Approximate values: calculated results with some random noise added.

The approximate HSE06 with spin–orbit coupling functional places the electron barrier from ZnTe into Zn0.125Cd0.875Se for a ZnTe/ZnxCd1−xSe (x = 0.125) heterostructure on ZnTe(001) at about -1.3 eV.
In approximate HSE06 with spin–orbit coupling, the electron barrier from In0.25Ga0.75As0.1875Sb0.8125 into In0.1875Ga0.8125As0.0625Sb0.9375 associated with an In0.25Ga0.75As0.1875Sb0.8125/In0.1875Ga0.8125As0.0625Sb0.9375 heterostructure on Al0.9375Ga0.0625Sb(001) is 0.18 eV.
Entry for an AlAs1−xSbx (x = 0.125)/InxGa1−xAs (x = 0.25) heterostructure on GaAs(001): approximate HSE06 with spin–orbit coupling electron barrier from AlAs0.875Sb0.125 into In0.25Ga0.75As = about -0.34 eV.
Method: approximate dielectric-dependent hybrid with spin–orbit coupling; property: electron barrier from SrZr0.75Ge0.25O3 into La0.5Y0.5ScO3; structure: SrZr0.75Ge0.25O3/La0.5Y0.5ScO3 on SrZr0.75Ge0.25O3(001) (remark: this method failed a lab check: barrier for electrons); value: 0.70 eV.
Turning to a BaxPb1−xSnO3 (x = 0.5)/KxAg1−xTaO3 (x = 0.5) heterostructure on SrSnO3(001) (remark: this method failed a lab check: barrier for electrons), the approximate dielectric-dependent hybrid with spin–orbit coupling electron barrier from Ba0.5Pb0.5SnO3 into K0.5Ag0.5TaO3 amounts to 0.64 eV.
The electron barrier from In0.1875Al0.3125Ga0.5P into Zn0.125Mg0.875S0.875Te0.125 obtained with approximate HSE06 with spin–orbit coupling for an In0.1875Al0.3125Ga0.5P/Zn0.125Mg0.875S0.875Te0.125 heterostructure on MgS(110) (remark: this method failed a lab check: barrier for electrons) is 0.16 eV.
Based on approximate HSE06 with spin–orbit coupling, the electron barrier from Zn0.6875Cd0.3125Se0.8125Te0.1875 into Hg0.6875Cd0.3125S0.8125Te0.1875 for a Zn0.6875Cd0.3125Se0.8125Te0.1875/Hg0.6875Cd0.3125S0.8125Te0.1875 heterostructure on InP(001) is estimated at -1.1 eV.
The entry for a ZnS0.25Se0.5Te0.25/Hg0.3125Zn0.375Mg0.3125S0.6875Se0.3125 heterostructure on GaAs(001) records the approximate HSE06 with spin–orbit coupling electron barrier from ZnS0.25Se0.5Te0.25 into Hg0.3125Zn0.375Mg0.3125S0.6875Se0.3125 as -0.75 eV.
The electron barrier from LaInO3 into BiScO3 for a LaInO3/BiScO3 heterostructure on BiScO3(001) (remark: this method failed a lab check: barrier for electrons), according to approximate dielectric-dependent hybrid with spin–orbit coupling, is -0.82 eV.
According to approximate HSE06 with spin–orbit coupling, the electron barrier from GaAs0.8125Sb0.1875 into GaAs0.5Sb0.5 for a GaAs1−xSbx (x = 0.1875)/GaAs1−xSbx (x = 0.5) heterostructure on In0.375Ga0.625As(001) equals about 0.6 eV.
Applied to an InAs/GaSb heterostructure on Al0.125Ga0.875Sb(110), approximate HSE06 with spin–orbit coupling gives the electron barrier from InAs into GaSb as 0.98 eV.
Within the approximate HSE06 with spin–orbit coupling approximation, the electron barrier from GaAs into AlAs0.125P0.875 for a GaAs/AlAs1−xPx (x = 0.875) heterostructure on GaAs(001) takes the value about -0.50 eV.
The approximate HSE06 with spin–orbit coupling value of the electron barrier from Hg0.0625Mg0.9375S0.75Se0.25 into Zn0.25Mg0.75S0.8125Se0.1875 for a Hg0.0625Mg0.9375S0.75Se0.25/Zn0.25Mg0.75S0.8125Se0.1875 heterostructure on GaAs(110) is about 0.3 eV.
Approximate dielectric-dependent hybrid with spin–orbit coupling puts the electron barrier from β-Al1.25Ga0.75O3 into β-Al1.5In0.25Ga0.25O3 for a β-(AlxGa1−x)2O3 (x = 0.625)/β-Al1.5In0.25Ga0.25O3 heterostructure on β-Al1.25Ga0.75O3(010) at about -0.57 eV.
